Values estimated by a neural network for possibly hypothetical materials.

Within ML-DFT (r2SCAN), CuSi₅ (P2₁/m) is found to have an ε_2 at 5 eV excluding the intraband (Drude) term of 13.3.
AuKF₄ (I4/mcm) (300 K) was studied in ML-DFT (r2SCAN), where its lattice thermal conductivity (k_L) equals 1.14 W/mK.
Within ML-r2SCAN+rVV10, Sn₂TiMg₁₂Se₆S₂₁ (P2₁) is found to have a predicted E_g^dir of 1.03 eV.
Within ML-DFT (r2SCAN), Si₃Gd₂O₇ (I4/mmm) is found to have a Θ_CW of -25 K.
amorphous Zr73Sr13Li7Si7 oxide was studied in ML-r2SCAN with HSE06's shift (remark: a learned potential made the glass; this method failed a lab check), where its refractive index n at λ = 633 nm equals 2.054.
Within ML-r2SCAN with HSE06 band edges, a sulfur self-interstitial in MnCd₃S₄ (P4̄3m) (remark: further charges may be stable) is found to have a transition level ε(+/0) measured down from the CBM of 1.78 eV.
Sn₃₂Ag₁₂Y₉Ge₃ (P2/m) was studied in ML-DFT (r2SCAN), where its elastic tensor component C66 equals 31.7 GPa.
Within ML-DFT (r2SCAN), Al₂Mg₃Tb (C2/m) is found to have an ε_2 at 2 eV excluding the intraband (Drude) term of 28.7.
Within ML-r2SCAN+U, SiTaO₄ (P2/m) (300 K) is found to have a thermal-conductivity-weighted median phonon lifetime of 15.2 ps.
Tl₂Te₃ (P6₁) was studied in ML-r2SCAN+rVV10, where its band-gap shift per unit pressure equals -132 meV/GPa.
RaMg₅P₂W₆O₂₃ (P1) was studied in ML-r2SCAN shifted to the HSE06 gap, where its linear absorption coefficient (direct transitions, 589 nm) equals 0.6 per μm.
Hf₃Te (P4/nmm) was studied in ML-r2SCAN+rVV10, where its predicted E_g (with SOC) equals 0.00 eV.